Formula & Space group & System & Method & Remark & Result \\
\hline
interface of InGaAs (In fraction 0.5) with ZnMgTe (Zn fraction 0.75), strained to InP (001) & - & - & ML-HSE06 + spin-orbit coupling & this method failed a lab check & conduction-band edge of Zn$_{0.75}$Mg$_{0.25}$Te above that of In$_{0.5}$Ga$_{0.5}$As 1.33 eV \\
sodium orthoniobate & #156 & - & ML-r²SCAN & - & static dielectric constant κ 6.9 \\
Pnma CaMnO3(001) on R-3m RbHoS2(0001) & - & - & ML-r2SCAN+rVV10 with HSE06 band edges & 4f levels left out & valence-band edge of CaMnO$_3$ above that of RbHoS$_2$ -1.83 eV \\
(11$\bar{1}$)-oriented Li$_4$Te$_3$O$_8$ surface & #5 & - & ML-r2SCAN+U+rVV10 & - & surface energy γ 0.48 J/m^2 \\
BiInO$_2$S & #99 & - & ML-r²SCAN & without LO-TO splitting & maximum zone-center phonon frequency (no LO-TO splitting) 494 cm^-1 \\
ordered ScTiSb$_{0.5}$P$_{0.5}$ & #107 & - & ML-r²SCAN & - & enthalpy of formation -1.01 eV atom⁻¹ \\
Ba$_6$In$_3$Ag$_3$Ge$_2$Pd$_4$ & #189 & - & ML-r²SCAN & - & shear modulus μ 15.6 GPa \\
ordered AgInTe$_{0.5}$Se$_{1.5}$ & #5 & - & ML-r2SCAN+rVV10 & - & bulk modulus B$_0$ 50.1 GPa \\
interface between Pd$_3$Pb and ZnS (110) & - & - & ML-r²SCAN & - & interface energy per unit area 0.98 J/m^2 \\
(331)-oriented ScMo$_3$ surface & #225 & - & ML-r²SCAN & - & work function φ 3.73 eV \\
amorphous Sn0.9Hf0.1O2 on 4H-SiC & - & - & ML-r2SCAN with hybrid band edges & a learned potential made the glass; this method failed a lab check & conduction band offset (barrier for electrons) -1.84 eV \\
(103)-oriented ScPt$_2$V$_2$ surface & #139 & - & ML-RPBE & - & hydrogen adsorption energy calculated with the RPBE functional -0.61 eV \\
K19In5S17 & P21/c & - & ML-HSE & - & estimated energy gap 3.16 eV \\
scandium tantalate & #14 & interstitial H atom & an ML model of the study of a defect (r2SCAN, against HSE06's band edges) & further charges may be stable & defect formation energy for a midgap Fermi level, minimized over the allowed atomic chemical potentials 0.00 eV \\
crystalline Zr$_3$WC$_4$/a-Al$_2$O$_3$ stack & - & - & ML-r²SCAN & a learned potential made the glass & unrelaxed W$_{sep}$ 1.38 J/m^2 \\
K3RaSr2Sb3 & Amm2 & - & ML-r2SCAN+rVV10 & - & hole effective mass m$_p$* 0.95 m_0 \\
Zn3Hg5I2Cl12 & Ama2 & - & ML-HSE & - & estimated energy gap 3.12 eV \\
Zn6Ge3Mo14W7 & P-3m1 & (0001) surface & ML-r²SCAN & - & r²SCAN adsorption energy of H -0.19 eV \\
RbNa$_2$TaSe$_4$ & #121 & - & ML-r2SCAN+rVV10 & - & effective mass of electrons 1.14 m_0 \\
AlTiLaO$_x$ glass (Al:Ti:La = 70:17:13) & - & - & ML-r²SCAN & a learned potential made the glass & static relative permittivity ε$_r$ 13.4 \\
interface of AlAsSb (Sb fraction 0.125) with Zn$_{0.375}$Cd$_{0.625}$S$_{0.9375}$Se$_{0.0625}$, strained to GaAs (001) & - & - & ML-HSE06 + spin-orbit coupling & this method failed a lab check & valence-band edge of AlAs$_{0.875}$Sb$_{0.125}$ above that of Zn$_{0.375}$Cd$_{0.625}$S$_{0.9375}$Se$_{0.0625}$ 1.30 eV \\
HfZr3Ga2CN & P-1 & - & ML-r²SCAN & - & enthalpy of formation -1.04 eV atom⁻¹ \\
Mg$_2$CuZn & #225 & - & ML-r²SCAN & - & ħω_p 8.31 eV \\
ZnMnCr$_2$O$_6$ & #6 & - & ML-HSE & - & electronic contribution to the dielectric constant 5.44 \\